an ML model of a learned potential predicts that non-crystalline Si23.6La9.2Al7.2O36N24 has a mass per unit volume of 3.84 g/cm^3. an ML model of a learned potential predicts that non-crystalline Al20Si17.7O56.1N6.2 has a mass per unit volume of 2.63 g/cm^3. an ML model of a learned potential gives non-crystalline Al24.8Si9.5Sc3.8O61.9 a mass per unit volume of 2.81 g/cm^3. an ML model of a learned potential gives amorphous Al64Ti21Si15 oxide a mass per unit volume of 3.07 g/cm^3. an ML model of a learned potential predicts that non-crystalline germanium-silicon-tellurium-selenium (18 at.% Ge, 10 at.% Si, 18 at.% Te and 54 at.% Se) has a mass per unit volume of 4.02 g/cm^3. an ML model of a learned potential predicts that non-crystalline silicon-antimony-sulfur (3 at.% Si, 11 at.% Sb and 86 at.% S) has a mass per unit volume of 2.50 g/cm^3. an ML model of a learned potential predicts that amorphous Sb17As7Se76 has a mass per unit volume of 4.70 g/cm^3. an ML model of a learned potential gives non-crystalline germanium-silicon-selenium-sulfur (39 at.% Ge, 14 at.% Si, 14 at.% Se and 33 at.% S) a mass per unit volume of 3.31 g/cm^3. an ML model of a learned potential predicts that non-crystalline Al29.4Si5Ti3.8O61.8 has a mass per unit volume of 2.93 g/cm^3. an ML model of a learned potential gives non-crystalline germanium-selenium-sulfur (18 at.% Ge, 72 at.% Se and 10 at.% S) a mass per unit volume of 3.78 g/cm^3. an ML model of a learned potential predicts that amorphous Ge18Sb22Se60 has a mass per unit volume of 4.71 g/cm^3. an ML model of a learned potential gives non-crystalline Si25.2Sr10.4Sc1.5O63 a mass per unit volume of 2.98 g/cm^3.